Output of a DFT surrogate for materials that may not exist (not simulated directly)

At the ML-r²SCAN+rVV10 level, AlErSe (C2/m) shows a plasma frequency of 3.15 eV.
According to ML-r2SCAN, CrMn4Rh10Ga5 (R-3m) has a plasma frequency of 2.99 eV.
According to ML-r2SCAN, Mg2RhLa8 (C2/m) has a plasma frequency of 2.21 eV.
At the ML-r2SCAN level, La4AsTe7 (Cmmm) shows a plasma frequency of 4.23 eV.
At the ML-r2SCAN level, MgBa2Ge3 (Fm-3m) shows a plasma frequency of 2.09 eV.
According to ML-r2SCAN, Sc5Li2C7 (C2/m) has a plasma energy in r2SCAN of 2.39 eV.
According to ML-r²SCAN, from the Fermi surface, Nb2Al3Zn9 (Pm-3m) has a mean plasma frequency of 3.99 eV.
According to ML-r2SCAN, Ni2BaLaGe4 (Amm2) has a plasma frequency of 3.95 eV.
At the ML-r2SCAN level, La3Ni3Zn (Cmcm) shows a plasma frequency of 2.74 eV.
At the ML-r2SCAN level, VSRh2 (R-3m) shows a plasma frequency of 3.78 eV.
At the ML-r2SCAN level, IrMo3Zr2 (R-3m) shows a plasma frequency of 4.44 eV.
According to ML-r2SCAN, AlZn3Sr3 (Cmcm) has a plasma frequency of 2.76 eV.
At the ML-r2SCAN level, Rh16GaV4ScY2 (P-3m1) shows a plasma frequency of 3.06 eV.
According to ML-r2SCAN, Zn2RhNi9 (P4/mmm) has a plasma frequency of 4.81 eV.
According to ML-r2SCAN, CuRuNb14 (Cmmm) has a plasma frequency of 5.19 eV.
At the ML-r2SCAN level, Ca3IrIn3Ge2 (P-62m) shows a plasma frequency of 3.55 eV.
At the ML-r2SCAN level, SnInGa6 (P-1) shows a plasma frequency of 7.95 eV.
At the ML-r²SCAN+rVV10 level, Ga2Ni5Te4 (P-3m1) shows a plasma frequency of 3.68 eV.
At the ML-r2SCAN level, CuMg4Y5 (P4/mmm) shows a plasma frequency of 3.20 eV.
According to ML-r2SCAN, RuCo2ZrB (P4/mmm) has a plasma frequency of 2.61 eV.
At the ML-r2SCAN level, Mo2Al13 (P-1) shows a plasma frequency of 3.27 eV.
At the ML-r2SCAN level, Pd9Bi2Te (P4/mmm) shows a plasma frequency of 3.69 eV.
According to ML-r2SCAN, Au14RuPd3Ir2Cu28 (P-6m2) has a plasma frequency of 4.55 eV.
According to ML-r2SCAN, Nb3ScSe6 (I4/mmm) has a plasma frequency of 1.86 eV.